* Al4C3(0001) covered by Ca3VN3(010): ML-r2SCAN+rVV10 with HSE06 band edges valence offset (film less substrate) 0.04 eV
* ScPtSb(100) with a HfSi(210) overlayer: ML-r2SCAN+rVV10 (remark: this method failed a lab check) work of separation 2.04 J/m²